Machine-learning estimates, not calculations

## wurtzite BeO, Te_O-Zr_Be complex
surrogate HSE06 results
remark: shallow levels aren't counted
thermodynamic charge transition level (0/-2) from the valence band: 8.41 eV

## monoclinic ZrO2, extra Mn atom between lattice sites adjacent to a single La atom replacing Zr
estimated HSE06 results
remark: shallow levels aren't counted
0/-1 charge-state transition energy above the VBM: 3.71 eV

## rhombohedral perovskite LaAlO3, Ge at a site normally held by Al in the first coordination shell of Ta on the La sublattice
estimated HSE06 results
remark: shallow levels aren't counted
+3/+2 ionization level above the VBM: 3.88 eV

## silicon, nearest-neighbor pair of interstitial nickel and a missing silicon atom
ML-predicted HSE06 results
remark: shallow levels aren't counted
0/-1 thermodynamic level (from VBM): 0.57 eV

## 2H-AlN, Zr-on-Al substitution immediately neighbouring the Ba_Al substitutional defect
ML-estimated HSE06 results
remark: shallow levels aren't counted
ε(+1/0) above the valence band maximum: 1.15 eV

## wurtzite GaN (space group P63mc), Ge_Ga-Re_Ga pair
estimated HSE06 results
remark: shallow levels aren't counted
transition level for +2/+1 relative to the VBM: 2.09 eV

## HfZrO4 (space group Pc), complex of the Y-on-Zr substitution and one Sb atom in place of a host Zr atom at nearest-neighbour separation, an ordered alloy
estimated HSE06 results
remark: shallow levels aren't counted
thermodynamic +1/0 level above the valence band: 0.48 eV

## cubic AlAs, single K atom replacing Al directly beside a single Be atom replacing Al
ML-estimated HSE06 results
remark: shallow levels aren't counted
transition level above valence band (-2/-3): 1.55 eV